# Estimates from a network trained on simulations

ML-r2SCAN gives a neutral V_O center in ordered Rb0.25Li1.75LuBiO6 [P-43m] (O-rich) an energy of formation of -0.20 eV.

ML-r2SCAN gives a neutral V_N center in scandium zirconium nitride (ScZrN2) [P6_3/mmc] (N-rich) an energy of formation of 4.02 eV.

ML-r2SCAN gives a neutral Se vacancy in TlGdSe2 [Fd-3m] (Se-rich) an energy of formation of 4.19 eV.

ML-r2SCAN predicts that a neutral C vacancy in Sc2(CN2)3 [R-3c] (C-rich) has an energy of formation of 3.24 eV.

ML-r2SCAN gives a neutral N vacancy in CmBN2 [R-3c] (N-rich) an energy of formation of 4.35 eV.

ML-r2SCAN gives a neutral V_W center in tantalum tungsten carbide (Ta4WC4) [P4/nmm] (W-rich) an energy of formation of 1.37 eV.

ML-r2SCAN gives a neutral V_O center in K2Ca4Sb4Mo2O21 [Cmm2] (O-rich) an energy of formation of 2.39 eV.

ML-r2SCAN gives a neutral Ge vacancy in Tl12Sn12Ge41 [I-4m2] (Ge-rich) an energy of formation of 0.66 eV.

ML-r2SCAN predicts that a neutral Fe vacancy in TaFe3 [R-3m] (Fe-rich) has an energy of formation of 2.31 eV.

ML-r2SCAN predicts that a neutral Al vacancy in Al4As3N [P-43m] (Al-rich) has an energy of formation of 3.81 eV.

ML-r2SCAN predicts that a neutral V_C center in CuZr4Th2C4N [Immm] (C-rich) has an energy of formation of 2.00 eV.

ML-r2SCAN predicts that a neutral V_O center in iridium oxide (Ir3O5) [Pmma] (O-rich) has an energy of formation of 3.15 eV.

ML-r2SCAN predicts that a neutral V_B center in rhodium scandium boride (Rh8Sc5B4) [Cmmm] (B-rich) has an energy of formation of 1.36 eV.

ML-r2SCAN+rVV10 predicts that a neutral V_La center in lanthanum telluride (La2Te5) [Cmcm] (La-rich) has an energy of formation of 6.76 eV.

ML-r2SCAN gives a neutral V_Sr center in strontium silver germanide (SrAg2Ge2) [I4/mmm] (Sr-rich) an energy of formation of 3.95 eV.

ML-r2SCAN+rVV10 predicts that a neutral V_Tl center in TlGeSe3 [Aea2] (Tl-rich) has an energy of formation of 1.64 eV.

ML-r2SCAN gives a neutral V_In center in MgCuIn intermetallic [Pnma] (In-rich) an energy of formation of 1.10 eV.

ML-r2SCAN gives a neutral V_Ga center in cobalt gallium boride (Co21Ga2B6) [Fm-3m] (Ga-rich) an energy of formation of 1.94 eV.

ML-r2SCAN gives a neutral V_Al center in AlPt2Zn intermetallic [P4/mmm] (Al-rich) an energy of formation of 1.67 eV.

ML-r2SCAN gives a neutral V_Co center in SrCoAl2 intermetallic [Cmcm] (Co-rich) an energy of formation of 0.76 eV.

ML-PBEsol gives a neutral V_Zn center in Al3Ni3Zn2 intermetallic [Cmcm] (Zn-rich) an energy of formation of 1.02 eV.

ML-r2SCAN0 gives a neutral Vac_O center in bismuth orthovanadate (BiVO4) [Pnna] (O-rich) an energy of formation of 3.52 eV.

ML-r2SCAN gives a neutral V_Rh center in Mg3Ga4Fe6Rh8 intermetallic [P321] (Rh-rich) an energy of formation of 1.36 eV.

ML-r2SCAN predicts that a neutral V_Y center in yttrium gallium osmium silicide (Y2GaOs3Si4) [C222] (Y-rich) has an energy of formation of 4.76 eV.